Predictions of a model fitted to DFT for possibly hypothetical materials (not simulated directly).

When the tantalum selenide Ta₅Se₁₁ (space group No. 63) is calculated with ML-r²SCAN+rVV10, the estimated band gap is 0.00 eV.